{"compound": "amorphous Si41Ta40La15Sc4 oxynitride with 20% N", "method": "ML-DFT (r2SCAN)", "remark": "a learned potential made the glass", "formation energy [eV/atom]": -2.67}
{"compound": "amorphous Si₃₀.₁Y₆.₂O₅₂.₃N₁₁.₅", "method": "ML-DFT (r2SCAN)", "remark": "a learned potential made the glass", "formation energy [eV/atom]": -2.66}
{"compound": "amorphous Al-Mg-Sc-O (cation ratio Al:Mg:Sc = 58:29:13)", "method": "ML-DFT (r2SCAN)", "remark": "a learned potential made the glass", "formation energy [eV/atom]": -3.12}
{"compound": "amorphous Si84Sc12La4 oxide", "method": "ML-DFT (r2SCAN)", "remark": "a learned potential made the glass", "formation energy [eV/atom]": -3.02}
{"compound": "amorphous Al-Si-Y-O (cation ratio Al:Si:Y = 66:20:14)", "method": "ML-DFT (r2SCAN)", "remark": "a learned potential made the glass", "formation energy [eV/atom]": -3.19}
{"compound": "amorphous As26Ge30S44", "method": "ML-r²SCAN+D3", "remark": "a learned potential made the glass", "formation energy [eV/atom]": -0.12}
{"compound": "amorphous Si-Ta-La-O (cation ratio Si:Ta:La = 44:30:26)", "method": "ML-DFT (r2SCAN)", "remark": "a learned potential made the glass", "formation energy [eV/atom]": -3.16}
{"compound": "amorphous gallium-tellurium (19 at.% Ga and 81 at.% Te)", "method": "ML-r²SCAN+D3", "remark": "a learned potential made the glass", "formation energy [eV/atom]": -0.07}
{"compound": "amorphous Al40La30Ta30 oxide", "method": "ML-DFT (r2SCAN)", "remark": "a learned potential made the glass", "formation energy [eV/atom]": -3.29}
{"compound": "amorphous Mg-Al-Si-Ta-O (cation ratio Mg:Al:Si:Ta = 49:22:19:10)", "method": "ML-DFT (r2SCAN)", "remark": "a learned potential made the glass", "formation energy [eV/atom]": -2.98}
{"compound": "amorphous germanium-silicon-tellurium-selenium (27 at.% Ge, 13 at.% Si, 21 at.% Te and 39 at.% Se)", "method": "ML-r²SCAN+D3", "remark": "a learned potential made the glass", "formation energy [eV/atom]": -0.14}
{"compound": "amorphous Si72La28 oxide", "method": "ML-DFT (r2SCAN)", "remark": "a learned potential made the glass", "formation energy [eV/atom]": -3.14}
{"compound": "amorphous Ta51Ge49 oxynitride with 40% N", "method": "ML-DFT (r2SCAN)", "remark": "a learned potential made the glass", "formation energy [eV/atom]": -1.79}
{"compound": "amorphous Ta-Al-La-Si-O (cation ratio Ta:Al:La:Si = 37:34:23:6)", "method": "ML-DFT (r2SCAN)", "remark": "a learned potential made the glass", "formation energy [eV/atom]": -3.23}
{"compound": "amorphous Si-Ta-Al-O (cation ratio Si:Ta:Al = 48:28:24)", "method": "ML-DFT (r2SCAN)", "remark": "a learned potential made the glass", "formation energy [eV/atom]": -2.95}
{"compound": "amorphous V51Si35La14 oxynitride with 35% N", "method": "ML-DFT (r2SCAN)", "remark": "a learned potential made the glass", "formation energy [eV/atom]": -2.23}
{"compound": "amorphous silicon-arsenic-tellurium-sulfur (10 at.% Si, 15 at.% As, 23 at.% Te and 52 at.% S)", "method": "ML-r²SCAN+D3", "remark": "a learned potential made the glass", "formation energy [eV/atom]": -0.18}
{"compound": "amorphous Si-La-Ti-O (cation ratio Si:La:Ti = 59:33:8)", "method": "ML-DFT (r2SCAN)", "remark": "a learned potential made the glass", "formation energy [eV/atom]": -3.22}
{"compound": "amorphous Si14Sb7As6Te73", "method": "ML-r²SCAN+D3", "remark": "a learned potential made the glass", "formation energy [eV/atom]": 0.06}
{"compound": "amorphous Si82Y11Al7 oxide", "method": "ML-DFT (r2SCAN)", "remark": "a learned potential made the glass", "formation energy [eV/atom]": -3.01}
{"compound": "amorphous Ti₂₈.₄Y₈.₅O₅₀.₅N₁₂.₆", "method": "ML-DFT (r2SCAN)", "remark": "a learned potential made the glass", "formation energy [eV/atom]": -2.55}
{"compound": "amorphous Ge20In10Te41Se29", "method": "ML-r²SCAN+D3", "remark": "a learned potential made the glass", "formation energy [eV/atom]": -0.13}
{"compound": "amorphous Te₂₅.₉Sc₉Mg₄.₃O₄₂.₅N₁₈.₂", "method": "ML-DFT (r2SCAN)", "remark": "a learned potential made the glass", "formation energy [eV/atom]": -1.54}
{"compound": "amorphous Mg-Ta-Si-O (cation ratio Mg:Ta:Si = 69:21:10)", "method": "ML-DFT (r2SCAN)", "remark": "a learned potential made the glass", "formation energy [eV/atom]": -2.92}